Estimated by a model fitted to DFT

WN(0001)/Er(10-11) stack
functional: ML-predicted r²SCAN+rVV10
work of interfacial separation: 5.53 J/m2

NiSi3P4(100)/BiGaO3(100) stack
functional: ML-predicted r²SCAN+rVV10
work of interfacial separation: 1.46 J/m2

Pd(100)/CaSO4(010) stack
functional: ML-predicted r²SCAN+rVV10
remark: this method failed a lab check: work of separation
work of interfacial separation: 0.46 J/m2

P63/mmc Ti2GaN(10-11) on P-6m2 WC(10-11)
functional: ML-predicted r²SCAN+rVV10
work of interfacial separation: 3.55 J/m2

CuScO2(10-10)/ZnO(0001)A stack
functional: ML-predicted r²SCAN+rVV10
work of interfacial separation: 1.73 J/m2

CaMgC2O6(10-14)/GeSe(100) stack
functional: ML-predicted r²SCAN+rVV10
work of interfacial separation: 0.36 J/m2

P63/mmc Os(0001) on Pm-3m Ni3Ge(111)
functional: ML-predicted r²SCAN+rVV10
work of interfacial separation: 4.77 J/m2

LuIr2(100)/Cu(111) stack
functional: ML-predicted r²SCAN+rVV10
work of interfacial separation: 3.64 J/m2

cubic ZnS(111)B/Bi2Te3(0001) stack
functional: ML-predicted r²SCAN+rVV10
work of interfacial separation: 0.34 J/m2

LaCu2(10-11)/NbGa3(112) stack
functional: ML-predicted r²SCAN+rVV10
work of interfacial separation: 2.56 J/m2

Sc2C(0001)/KMnF3(111) stack
functional: ML-predicted r²SCAN+rVV10
remark: this method failed a lab check: work of separation
work of interfacial separation: 2.79 J/m2

P63/m Nb3Se4(11-20) on P4/nmm HfSiS(001)
functional: ML-predicted r²SCAN+rVV10
work of interfacial separation: 0.52 J/m2